Output of a DFT surrogate:

Calculations on AuTi on a HfSiO₄ substrate, with 4.5 interfacial O atoms per nm² with ML-r2SCAN (remark: a learned potential made the glass) yield an unrelaxed work of adhesion of 2.1 J/m2. Calculations on Pt₃Hf on a SiO₂ substrate with ML-r2SCAN (remark: a learned potential made the glass) yield an unrelaxed work of adhesion of 0.7 J/m2. With ML-r2SCAN, we obtain for Re₃Pb on an Al₂O₃ substrate (remark: a learned potential made the glass) an unrelaxed work of adhesion of 0.2 J/m2. Calculations on Au₃Ta on a HfSiO₄ substrate, with 4.5 interfacial O atoms per nm² with ML-r2SCAN (remark: a learned potential made the glass) yield an unrelaxed work of adhesion of 1.8 J/m2.